Surrogate-model predictions (not simulated directly)

Task: estimate the ML-r2SCAN meta-GGA result for monoclinic YScZn2Cr2S8 (P21, #4).
Answer: me* 1.33 m_0

Task: estimate the ML-r2SCAN+rVV10 result for monoclinic RbKVSe2O (C2/m, #12).
Answer: me* 4.9 m_0

Task: estimate the ML-r2SCAN+rVV10 result for monoclinic La(PO3)(OH)2 (P21, #4).
Answer: me* 18.1 m_0

Q: What does ML-r2SCAN+rVV10 give for triclinic C11H10P2O4 (P-1, #2)?
A: The me* is 5.4 m_0.

Task: estimate the ML-r2SCAN meta-GGA result for monoclinic Na3BiPu2Se6 (C2/m, #12).
Answer: me* 20.1 m_0

Task: estimate the ML-r2SCAN meta-GGA result for triclinic Rb2Ba2La10Au2O21 (P1, #1).
Answer: me* 4.6 m_0

Task: estimate the ML-r2SCAN+rVV10 result for rhombohedral Mn3CeBr8 (R-3m, #166).
Answer: me* 12.0 m_0

Q: What does ML-r2SCAN meta-GGA give for trigonal CsTlTiF6 (P312, #149)?
A: The me* is 29 m_0.